Estimates, from a fitted model

ML-estimated bandgap [eV]
CsSn0.6Ge0.4Br3 = 1.93
Co0.8Mg0.2F3 = 2.78
SrAlSnH = 0.54
SeAsBr = 2.02
GeS1.98O0.02 = 3.50
AuBr4KO12 = 2.81
Ba0.99Sr0.01Te0.45Se0.35S0.2 = 3.06
CaBNO (P4/nmm, no. 129) = 4.75